{"formula": "a-La62Si27Sb11 (at.%)", "xc": "ML-r2SCAN with HSE06's shift", "remark": "a learned potential made the glass; this method failed a lab check", "estimated band gap energy by the Tauc method [eV]": 2.15}